* Ir(111) on PbWO4(001) (scheelite structure): ML-r2SCAN+rVV10 with HSE06 band edges φ_Bn 1.95 eV
* film of Cu₃Au(111) on lanthanum scandate (100): ML-r2SCAN+rVV10 with HSE06 band edges φ_Bn 2.62 eV
* film of beryllium(0001) on rutile-type germanium dioxide (100): ML-r2SCAN+rVV10 with HSE06 band edges φ_Bn -0.01 eV
* Sb(0001) on BaF2(111) (fluorite structure): ML-r2SCAN+rVV10 with HSE06 band edges φ_Bn 4.17 eV
* film of palladium(111) on lithium chloride (001): ML-r2SCAN+rVV10 with HSE06 band edges φ_Bn 4.34 eV
* film of scandium trialuminide (111) on tantalum pentoxide (100): ML-r2SCAN+rVV10 with HSE06 band edges φ_Bn 0.58 eV
* film of tantalum(110) on strontium hafnate (001): ML-r2SCAN+rVV10 with HSE06 band edges φ_Bn 1.29 eV
* film of nickel(001) on β-gallia-type gallium oxide (010): ML-r2SCAN+rVV10 with HSE06 band edges φ_Bn 1.12 eV
* film of cobalt(0001) on Pb-terminated lead titanate (100): ML-r2SCAN+rVV10 with HSE06 band edges φ_Bn 1.08 eV
* film of iridium(001) on sodium chloride (001): ML-r2SCAN+rVV10 with HSE06 band edges φ_Bn 3.17 eV
* Cu3Au(111) on YF3(111) (β-YF3 structure): ML-r2SCAN+rVV10 with HSE06 band edges φ_Bn 4.40 eV
* film of osmium(0001) on lithium metasilicate (100): ML-r2SCAN+rVV10 with HSE06 band edges φ_Bn 3.75 eV